Machine-learning estimates for known or invented materials (not calculations):

ML-PBEsol run on Sc7Sn3N2 (No. 139) finished: predicted electronic band gap = 0.00 eV